Estimates for ideal, clean interfaces

Within ML-estimated r2SCAN+rVV10, the tetragonal Mo2B(101)/hexagonal La10Si8O3(10-10) interface is found to have a work of separation W_sep of 2.9 J/m2.